Compound & Space group & Functional & B$_0$ [GPa] \\
\hline
tetragonal Cd$_2$TlMg$_8$Nd$_3$Te$_{15}$ & I4/mmm & ML-r2SCAN+rVV10 & 44.0 \\
BaAgGaGe2 & I-4m2 & ML-DFT (r2SCAN) & 59 \\